Estimated by a model fitted to DFT

ML-estimated r2SCAN+rVV10 gives a nickel(111) coating on aluminium diboride-type magnesium diboride (10−11) (remark: this method has passed no lab check, and failed one on pairs that react) a work of separation of 4.08 J m⁻². ML-estimated r2SCAN+rVV10 gives P63/mmc WSe2(0001) on Pnma CsPbBr3(010) a work of separation of 0.28 J m⁻². ML-estimated r2SCAN+rVV10 predicts that cobalt(100) (Fm-3m) on AlTi₄N₃(0001) (P6₃/mmc) has a work of separation of 5.58 J m⁻². ML-estimated r2SCAN+rVV10 gives I41/amd Sn(100) on Fm-3m Co2FeGa(100) a work of separation of 2.92 J m⁻².